| Compound | Symmetry | Case | Method | Result |
|---|---|---|---|---|
| Rb3NaTh2P4 | P-1 | - | ML-r²SCAN+rVV10 | predicted band gap 1.37 eV |
| Ti3UNdSi3N8 | No. 1 | neutral vacant U site, at the U-rich extreme | ML-DFT (r2SCAN) | defect formation energy 2.74 eV |